Estimates, from a fitted model

For each compound: ML-estimated formation enthalpy [eV per atom]; ML-estimated atomic volume [Å³]; ML-estimated melting temperature [K]; ML-estimated H_V [GPa]
sodium thallium indium oxide (NaTlIn₂O₅) = -1.6 13.00 1516 4.91
ClCsO₆Si = -1.2 15.96 705 2.29
potassium scandium oxide (K₃ScO₃) = -2.4 19.04 1294 2.09
nickel chloride (Ni₂Cl) = -0.40 15.12 1060 2.02
cesium hafnium bromide = -2.0 35.5 1123 0.67
Cl₃GeI₄K₃ = -1.3 35.6 600 0.75
manganese sodium lanthanum chloride (Mn₂NaLaCl₆) = -2.0 24.0 884 1.22
intermetallic TaRe₈ = -0.04 14.97 3124 8.0
S₂Se₃Sn₂Zn = -0.53 25.6 1013 1.76
intermetallic Ti₂Fe = -0.16 14.82 1614 5.1
Re3C2 (Pnma) = -0.09 11.08 2764 20.4
rubidium hafnium chloride = -2.3 29.1 1057 0.79
TmFO (R-3m) = -4.2 12.63 2357 6.1
chromium silicide (Cr₂₃Si₆) = -0.22 11.72 1910 15.8
Cs2Ba2MgH8 = -0.47 19.90 861 2.40
BrCl₂Rb = -1.2 32.2 425 0.375
As₂F₆ (No. 167) = -2.2 16.52 297 0.90
HfMnAl6Mo2 = -0.36 15.42 1695 7.5
Lu3Mn4Ag9O23 = -1.4 13.08 1040 3.74
Cu₃Nb₂O₁₃P₂ = -2.2 11.95 1498 6.1
Ga3Ni4 = -0.40 12.46 1171 5.8
H₂In₂O₅Sr = -1.9 11.58 1445 4.83
lutetium monoxide = -3.1 13.05 2809 11.4
Rb4LaBr7 = -2.1 40.6 935 0.385